Surrogate-model predictions

Formula & Theory & Remark & Work of separation [J/m²] \\
\hline
tetragonal niobium arsenide (001) covered by cubic ZrMo$_{2}$(100) & surrogate r2SCAN+rVV10 & - & 4.4 \\
body-centered cubic sodium(111) covered by rhombohedral B$_{13}$C$_{2}$(01$\bar{1}$2) & surrogate r2SCAN+rVV10 & - & 1.8 \\
cubic trivanadium silicide (100) covered by monoclinic Nb$_{2}$Se$_{3}$(10$\bar{1}$) & surrogate r2SCAN+rVV10 & - & 2 \\
cubic AuZn(111) covered by cubic scandium dodecaboride (100) & surrogate r2SCAN+rVV10 & - & 2.1 \\
cubic hafnium oxide (111) covered by hexagonal ruthenium(0001) & surrogate r2SCAN+rVV10 & this method failed a lab check: work of separation & 1.4 \\
trigonal tellurium(10$\bar{1}$0) covered by tetragonal strontium disulfide (112) & surrogate r2SCAN+rVV10 & - & 0.5 \\
silicon carbide (111)B [F$\bar{4}$3m] covered by rhombohedral Pt$_{3}$Te$_{4}$(0001) & surrogate r2SCAN+rVV10 & this method failed a lab check: work of separation & 0.8 \\
tetragonal Ba$_{2}$Nb$_{5}$O$_{9}$(001) covered by tetragonal trinickel phosphide (110) & surrogate r2SCAN+rVV10 & - & 1.5 \\
titanium dioxide (100) [P4$_{2}$/mnm] covered by tetragonal cesium azide (112) & surrogate r2SCAN+rVV10 & - & 0.6 \\
sodium(110)/titanium dioxide (100) (rutile type) interface & surrogate r2SCAN+rVV10 & this method failed a lab check: a work of adhesion's change between two substrates & 1.1 \\
tetragonal Mo$_{3}$B$_{2}$(201) covered by pyrite-type palladium diarsenide (110) & surrogate r2SCAN+rVV10 & - & 3 \\
tetragonal TiGa$_{3}$(001) covered by CrB-type nickel monoboride (111) & surrogate r2SCAN+rVV10 & - & 3.2 \\